# Surrogate-model predictions for known or invented materials (not simulated directly)

Calculations on a neutral vacancy on the selenium sublattice in LaPrTl$_{2}$Se$_{4}$ (R-3m, #166) (under selenium-rich conditions) with ML-r2SCAN+rVV10 yield a formation energy of 4.23 eV.

Calculations on a neutral O vacancy in K3Mo4O12 (Im-3m) (O-rich) with ML-r2SCAN yield a formation energy of 5.05 eV.

Calculations on a neutral vacancy on the manganese sublattice in Mn$_{3}$In$_{3}$Co$_{7}$NiSn$_{4}$ (R-3m, #166) (under manganese-rich conditions) with ML-r2SCAN yield a formation energy of 0.68 eV.

Calculations on a neutral vacancy on the phosphorus sublattice in Y$_{3}$Sc$_{3}$NbVP$_{8}$ (P-6m2, #187) (under phosphorus-rich conditions) with ML-r2SCAN yield a formation energy of 2.92 eV.